Rough figures, taken from calculations and perturbed at random.

According to approximate HSE06 hybrid DFT, the E_CBM - E(7+/5+) for the F_O–C_O center in monoclinic ZrO2 (No. 14) (remark: C_O–F_O(+7) may not be converged) equals about 3.2 eV.
Property: activation energy of diffusion; system: the palladium–vacancy pair moving on the copper sublattice in fcc Cu; approximate r2SCAN meta-GGA value: 2.32 eV.
Note that the approximate r2SCAN meta-GGA impurity segregation energy (interface minus bulk GaAs) for In0.25Ga0.75As on GaAs(001) with H incorporated interstitially at the interface (1.56 x 10^14 cm^-2) is about -0.09 eV.
For the N_i–S_N center in wurtzite AlN (No. 186) (remark: the host may rearrange around S_N–N_i(-2)), the pairing energy (> 0 is attractive) for (S_N–N_i)^2- formed from S_N^+ + N_i^3- at the approximate PBE0 level of theory is 1.50 eV.
For the O_N–Ge_Si center in β-Si3N4 (No. 176), the approximate HSE06 hybrid DFT E(+/−) - E_VBM is 3.1 eV.
With exchange and correlation described by approximate HSE06 hybrid DFT, the E_CBM - E(0/−) for the Y_Hf–Sn_Hf center in monoclinic HfO2 (No. 14) is 5.4 eV.
